* trigonal Mg$_2$Rh$_3$Sn intermetallic [P$\bar{3}$m1, #164], (0001) face: ML-r²SCAN+rVV10 workfunction 4.10 eV
* CsAuO2 [Cmcm], at 300 K: ML-DFT-r2SCAN isotopically pure lattice thermal conductivity 4.0 W/mK
* orthorhombic La$_4$Cu$_9$Ag$_2$Ru$_6$Pt$_3$ [Pmm2, #25]: ML-DFT-r2SCAN intraband plasma frequency 2.87 eV
* orthorhombic bismuth scandium oxide BiSc$_3$O$_6$ [P2$_1$2$_1$2$_1$, #19], Sc vacancy migration, ion charge: 3, path: the easiest: ML-r²SCAN on a learned potential's paths activation barrier for hopping 2.06 eV
* orthorhombic Na$_3$Te$_3$I [Pnma, #62]: ML-r²SCAN+rVV10 hole effective mass 1.03 m_e
* orthorhombic Na$_{22}$Br$_7$NO$_{10}$ [Cmcm, #63]: ML-r²SCAN and r²SCAN+rVV10 static relative permittivity 7.4
* BaFe2Se3 [Pmc21]: ML-DFT-r2SCAN average lattice thermal conductivity κ$_L$ at 300 K without isotope scattering (Boltzmann transport equation, r2SCAN) 0.63 W/mK
* rhombohedral Cd$_2$TeSe [R3m, #160], native Cd interstitial, in the growth that favours it most: ML-r²SCAN+rVV10 with HSE06 band edges (remark: further charges may be stable) ΔH$_f$ (E$_F$ = E$_{VBM}$ + E$_g$/2) 0.80 eV
* hexagonal InP (indium phosphide) [P6$_3$mc, #186], Ag substituting for In: an ML model of the study of a defect (r²SCAN, against HSE06's band edges) (remark: further charges may be stable) formation energy of the defect with the Fermi level at mid-gap, under growth conditions that favour it 1.83 eV
* MgB$_2$ on c-BN(001): ML-r²SCAN with HSE06 band edges (remark: this method failed a lab check) n-type SBH 3.04 eV
* Ti4NiP [P4/mcc]: ML-DFT-PBEsol incompressibility 156 GPa
* BaAu6Bi2 [Immm]: ML-DFT-r2SCAN ρ(300 K) 55 μΩ cm